Estimated by a model fitted to DFT

Pm-3m ScRh3(100) on Pmc21 ScAlN2(010) [wurtzite (10-10)] by ML-estimated r2SCAN+rVV10 (remark: this method failed a lab check: work of separation) → work of interfacial separation 2.8 J m⁻²
V-ended V₃Si (001) covered by Pt (111) by ML-estimated r2SCAN+rVV10 (remark: this method has passed no lab check, and failed one on pairs that react) → work of separation (WoS) 5 J m⁻²
film of CrSi2-type NbGe₂ (101̄0) on rhombohedral Pt₃Te₄ (0001) by ML-estimated r2SCAN+rVV10 → work of interfacial separation 1.4 J m⁻²
film of cubic LuPd (100) on cubic Li₂Te (110) by ML-estimated r2SCAN+rVV10 (remark: this method failed a lab check: work of separation) → work of interfacial separation 1 J m⁻²
film of cubic AcH₂ (110) on hexagonal Ba₄Ta₂O₉ (0001) by ML-estimated r2SCAN+rVV10 (remark: this method failed a lab check: work of separation) → work of interfacial separation 0.9 J m⁻²
film of cubic YSe (100) on cubic LaZn (110) by ML-estimated r2SCAN+rVV10 → work of interfacial separation 1.1 J m⁻²
R-3m RbNdS2(10-14) on Pm-3m BaZrO3(110) by ML-estimated r2SCAN+rVV10 → work of interfacial separation 0.8 J m⁻²
film of tetragonal MgF₂ (101) on trigonal SrMg₂N₂ (101̄1) by ML-estimated r2SCAN+rVV10 → work of interfacial separation 0.9 J m⁻²
film of hexagonal ScTe (101̄0) on hexagonal Hf₅Si₃ (0001) by ML-estimated r2SCAN+rVV10 → work of interfacial separation 1.5 J m⁻²
Ca-ended CaZrO₃ (010) covered by Sc (0001) by ML-estimated r2SCAN+rVV10 (remark: this method failed a lab check: a work of adhesion's change between two substrates) → work of separation (WoS) 1.6 J m⁻²
film of orthorhombic CrB (010) on cubic CsCl (100) by ML-estimated r2SCAN+rVV10 (remark: this method failed a lab check: work of separation) → work of interfacial separation 0.7 J m⁻²
film of face-centered cubic Th (111) on hexagonal ZrNi₃ (0001) by ML-estimated r2SCAN+rVV10 → work of interfacial separation 3.3 J m⁻²
film of TaN (112̄0) (P6̄m2) on hexagonal Be (0001) by ML-estimated r2SCAN+rVV10 → work of interfacial separation 3.2 J m⁻²
P63/mmc La(0001) on Pm-3m CoAl(110) by ML-estimated r2SCAN+rVV10 → work of interfacial separation 2.9 J m⁻²
Pm-3m HoMg(100) on Pnma TiB(001) by ML-estimated r2SCAN+rVV10 → work of interfacial separation 3.4 J m⁻²
film of cubic La (100) on monoclinic LaTaO₄ (001) by ML-estimated r2SCAN+rVV10 (remark: this method failed a lab check: work of separation) → work of interfacial separation 1.3 J m⁻²
film of orthorhombic SrHfO₃ (010) on tetragonal SrHCl (001) by ML-estimated r2SCAN+rVV10 → work of interfacial separation 0.7 J m⁻²
Pnma Cs2S(100) on R-3 ZnSnF6(01-12) by ML-estimated r2SCAN+rVV10 → work of interfacial separation 0.7 J m⁻²
P3112 V6C5(0001) on R-3m Bi4Te3(10-14) by ML-estimated r2SCAN+rVV10 (remark: this method failed a lab check: work of separation) → work of interfacial separation 1.8 J m⁻²
film of trigonal TiSe₂ (0001) on trigonal IrGe₄ (0001) by ML-estimated r2SCAN+rVV10 → work of interfacial separation 1 J m⁻²
film of A15 Nb₃Te (111) on cubic LaMg₂ (111) by ML-estimated r2SCAN+rVV10 → work of interfacial separation 2.3 J m⁻²
Pm-3n V3Sb(100) on Fm-3m Pd(100) by ML-estimated r2SCAN+rVV10 → work of interfacial separation 4.4 J m⁻²
KBr (110) covered by Pb (111) by ML-estimated r2SCAN+rVV10 (remark: this method failed a lab check: a work of adhesion's change between two substrates) → work of separation (WoS) 0.3 J m⁻²
film of cubic CoAl (110) on tetragonal LaCuOSe (102) by ML-estimated r2SCAN+rVV10 (remark: this method failed a lab check: work of separation) → work of interfacial separation 1.3 J m⁻²
film of β-Co (111) on cubic Xe (110) by ML-estimated r2SCAN+rVV10 (remark: this method failed a lab check: work of separation) → work of interfacial separation 0.3 J m⁻²
Pm-3m YPd3(100) on I-42m Cu2HgSiTe4(001) by ML-estimated r2SCAN+rVV10 (remark: this method failed a lab check: work of separation) → work of interfacial separation 1.7 J m⁻²
zinc blende-type BN (110) covered by Sc (0001) by ML-estimated r2SCAN+rVV10 (remark: this method failed its lab check) → work of separation (WoS) 2.6 J m⁻²
Pnnm NiSb2(101) on F-43m ScPdSb(100) by ML-estimated r2SCAN+rVV10 (remark: this method failed a lab check: work of separation) → work of interfacial separation 1.7 J m⁻²
film of trigonal Sc₂C (0001) on orthorhombic TlAgTe (001) by ML-estimated r2SCAN+rVV10 (remark: this method failed a lab check: work of separation) → work of interfacial separation 1.9 J m⁻²
film of hexagonal LiPd (101̄0) on C49 ZrSi₂ (010) by ML-estimated r2SCAN+rVV10 → work of interfacial separation 3.7 J m⁻²
film of CsCl-type VTc (100) on rhombohedral Bi₂Se₃ (0001) by ML-estimated r2SCAN+rVV10 (remark: this method failed a lab check: work of separation) → work of interfacial separation 2.7 J m⁻²
Fm-3m Rb2SnCl6(100) on R-3m BaNiF6(10-10) by ML-estimated r2SCAN+rVV10 → work of interfacial separation 0.4 J m⁻²